| crystal | symmetry | method | result |
|---|---|---|---|
| Ag3LaZn | #107 | ML-r²SCAN | net moment 0.00 μB per atom |
| La2Pd3Al2 | Cmcm | ML-r²SCAN | interband ε2 (5 eV) 7.3 |
| Mn2O9Te2 | #9 | ML-r²SCAN | Poisson ratio 0.27 |
| Au3In7 | #229 | ML-r²SCAN | universal anisotropy index 0.17 |